Machine-learning estimates, not calculations

ML-estimated HSE06 predicts that substitutional Te on the Ge sublattice beside S substituting for Ge in Ge-I has a binding energy (positive if they attract) (Fermi level at mid-gap) of 1.39 eV. ML-estimated HSE06 gives the nearest-neighbour configuration of N at a site normally held by C and substitutional Bi on the C site in diamond a E_B (neutral) of 3.43 eV. ML-predicted HSE06 predicts that the C_O-Nb_In complex in bixbyite In2O3 has a fixed-charge binding energy for C_O(+2) + Nb_In(+2) → C_O–Nb_In(+4) of -1.06 eV. estimated HSE06 predicts that the Si_Ga substitutional defect with an interstitial Cu atom as its nearest neighbour in wurtzite GaN (remark: shallow levels aren't counted) has a thermodynamic +3/+2 level above the valence band of 0.02 eV. estimated HSE06 predicts that a nearest-neighbor pair of Sr substituting for In and Mg at an In site in InGaZnO4 (P2/m) (an ordered alloy) has a binding energy (positive if they attract) (between neutral defects) of 0.55 eV. surrogate HSE06 predicts that a nearest-neighbor pair of interstitial aluminum and iron replacing an aluminum atom in alpha-Al2O3 (R-3c) has a binding energy (positive if they attract) (Fe_Al(-1) + Al_i(+3) → Fe_Al–Al_i(+2)) of 2.87 eV. surrogate HSE06 gives Se occupying one As site directly beside the C interstitial in In0.5Ga0.5As, with In and Ga in alternate (001) planes (the real alloy is mostly random) a binding energy (positive if they attract) (Se_As(+1) + C_i(0) → Se_As–C_i(+1)) of 0.27 eV. ML-estimated HSE06 gives the Ag_Si-Co_i complex in 4H-SiC a binding energy (attraction positive) for Ag_Si(-1) + Co_i(+1) → Ag_Si–Co_i(0) of 1.95 eV. ML-estimated HSE06 predicts that substitutional P on the Zr site next to substitutional N on the O site in HfZrO4 (Pc) (an ordered alloy) (remark: shallow levels aren't counted) has a ε(-2/-4) above the valence band maximum of 5.23 eV. ML-estimated HSE06 predicts that a complex of substitutional Lu on the Hf sublattice and a K atom at an interstitial site in HfO2 (Pca21) has a complex binding energy for total charge 0 of 0.31 eV. ML-predicted HSE06 predicts that Nb(i) [+5] in rutile SnO2 has an activation energy for migration of 1.18 eV. ML-predicted HSE06 gives a single Mn interstitial next to interstitial Ni in diamond cubic Si (Fd-3m) (remark: shallow levels aren't counted) a transition level above valence band (+1/0) of 0.94 eV. ML-predicted HSE06 gives Zr occupying one Si site paired with Cd occupying one Si site at nearest-neighbour distance in beta-Si3N4 a binding energy (attraction positive) for Cd_Si(-1) + Zr_Si(0) → Cd_Si–Zr_Si(-1) of 0.21 eV. surrogate HSE06 gives Mg on Sr's site next to Zr on Ti's site in antiferrodistortive SrTiO3 a binding energy evaluated at the conduction band's bottom of -0.09 eV. surrogate HSE06 gives the C_O-Zr_Y complex in cubic Y2O3 (Ia-3) a fixed-charge binding energy (q = -1) of 1.33 eV. surrogate r2SCAN predicts that the Mo interstitial [0] in rhombohedral LaAlO3 has an activation energy for migration of 1.39 eV.